Surrogate-model predictions:

formula	symmetry	system	functional	remark	result
Y3Ga3AsN15	Pna21	at 300 K	ML-DFT-r2SCAN	-	κ_lat without phonon-isotope scattering 1.91 W m-1 K-1
CdSe/In₀.₇₅Ga₀.₂₅As₀.₈₇₅Sb₀.₁₂₅ on InAs(110)	-	-	ML-HSE06+SOC	this method failed a lab check	conduction band lineup (In₀.₇₅Ga₀.₂₅As₀.₈₇₅Sb₀.₁₂₅ measured from CdSe) -0.30 eV
Pbcm CaNb₂O₄(010) on top of P6₃/mmc InGaO₃(0001)	-	-	ML-r²SCAN+rVV10 with HSE06 band edges	-	valence band lineup (CaNb₂O₄ measured from InGaO₃) 3.73 eV
P-3m1 SnS2(0001) on P4/nbm BaIn2Te4(100)	-	-	ML-r²SCAN+rVV10	this method failed a lab check	ideal work of separation 0.15 J m⁻²
monoclinic Pb₂SSe	P2₁/c	-	ML-r²SCAN+rVV10	-	estimated Eg 1.10 eV
EuSnP	P4/nmm	neutral Sn vacancy, Sn-rich	ML-r²SCAN+rVV10	-	E_form 1.29 eV
orthorhombic AsSe₂SiZr₂	Immm	-	ML-DFT-r2SCAN	without LO-TO splitting	maximum zone-center phonon frequency (no LO-TO splitting) 350 cm^-1
Ag2ZnP2S6	C2/c	-	ML-r²SCAN and r²SCAN+rVV10	-	εs 10.3
tetragonal Sb₂SnZn₂	I4cm	-	ML-r²SCAN+rVV10	-	bare plasma frequency ωpl 2.42 eV
orthorhombic antiperovskite OSiSr₃	-	Sr/Si site exchange, charge: 0	ML-DFT-r2SCAN	-	formation energy of a close antisite pair 7.26 eV
amorphous Ca70Si30 oxynitride with 48% N	-	-	ML-DFT-r2SCAN	a learned potential made the glass	static dielectric constant 13.6
Zr2Pd2Ag	Immm	-	ML-DFT-r2SCAN	-	bare plasma frequency ωpl 3.92 eV
trigonal Al₈Mn₃Y	P3m1	(0001)-oriented surface	an ML model of the study of adsorption in HSE06+D4 (starting from r²SCAN's structures)	-	E_ads(F) from HSE06+D4 -1.81 eV
P4₂/mbc SeO₂(100) on top of P6₃/mmc WS₂(0001)	-	-	ML-r²SCAN+rVV10 with HSE06 band edges	-	valence band lineup (SeO₂ measured from WS₂) -3.92 eV
Pnma Mg₂SiO₄(100) on top of Fm3̄m GeTe(110)	-	-	ML-r²SCAN+rVV10 with HSE06 band edges	-	valence band lineup (Mg₂SiO₄ measured from GeTe) -3.26 eV
orthorhombic O₁₄Rb₃V₅	Pbam	(010)-oriented surface	ML-DFT-r2SCAN	-	VBM depth below vacuum 6.08 eV
InAl2N3	Cc	neutral N vacancy, N-rich	ML-DFT-r2SCAN	-	E_form 3.61 eV
tetragonal ScTc₂	I4/mmm	(001)-oriented surface	ML-RPBE	-	RPBE-calculated oxygen adsorption energy ΔE_O* -2.02 eV
TiN(001) coating on Y₂Si₂O₇(110) (thortveitite type)	-	-	ML-r²SCAN+rVV10	this method failed a lab check	ideal work of separation 1.09 J m⁻²
TaNbAu2O8	R-3m	-	ML-DFT-r2SCAN	-	E_f -1.66 eV/atom
a-Hf₀.₄₁Ga₀.₁₂Se₀.₁₉S₀.₂₈	-	-	ML-DFT-r2SCAN	a learned potential made the glass	static dielectric constant 18.5
Mo(110) contact to ML WSe₂	-	-	ML-r²SCAN+rVV10	-	unrelaxed work of separation W_sep 1.32 J m⁻²
rhombohedral AuBa₂P	R3m	(112̄0)-oriented surface	ML-r²SCAN+rVV10	-	surface energy per unit area 0.60 J m⁻²
orthorhombic LiRbTe₄	P2₁2₁2₁	-	ML-r²SCAN+rVV10	-	estimated Eg 0.84 eV
tetragonal copper(I) tetrathiomolybdate (Cu₂MoS₄)	I4̄2m	temp. 300 K	ML-r²SCAN+rVV10	-	κ_lat without phonon-isotope scattering 7.8 W m-1 K-1
monoclinic Ag₂C₃Si	Cc	Ca replacing Ag (Ca_Ag)	ML-r²SCAN+rVV10 with HSE06 band edges	further charges may be stable	E(+/0) - E_VBM 0.99 eV
orthorhombic AlAsSZn	I2₁2₁2₁	-	ML-DFT-HSE06	-	electronic part of the relative permittivity (εel) 6.65
tetragonal Pd₄Sr₃	I4/mmm	(110)-oriented surface	ML-DFT-r2SCAN	-	work function 2.67 eV
AgMg(110) on MoSi2(101) (molybdenum disilicide structure)	-	-	ML-r²SCAN+rVV10	this method failed a lab check	ideal work of separation 2.34 J m⁻²
SnSb7	Pm	-	ML-r²SCAN+rVV10	-	rigidity modulus 20.3 GPa
Ca(111) coating on Mo₂N(001) (anti-anatase type)	-	-	ML-r²SCAN+rVV10	this method failed a lab check	ideal work of separation 2.09 J m⁻²
VN(100) contact to ML ZrS₃	-	-	ML-r²SCAN+rVV10	-	unrelaxed work of separation W_sep 0.71 J m⁻²